Output of a DFT surrogate for known or invented materials (not calculations):

[ML-HSE06 with spin–orbit coupling] interface of AlSb with In₀.₅Ga₀.₅As₀.₃₁₂₅Sb₀.₆₈₇₅, strained to InP (001) (remark: this method failed a lab check): conduction band discontinuity ΔEc (positive if higher in In₀.₅Ga₀.₅As₀.₃₁₂₅Sb₀.₆₈₇₅) = -0.4 eV
[ML-HSE06 with spin–orbit coupling] In0.875Al0.125As0.8125Sb0.1875/In0.1875Al0.375Ga0.4375As on In0.75Al0.25As(001) (remark: this method failed a lab check): conduction band discontinuity ΔEc (positive if higher in In₀.₁₈₇₅Al₀.₃₇₅Ga₀.₄₃₇₅As) = 0.4 eV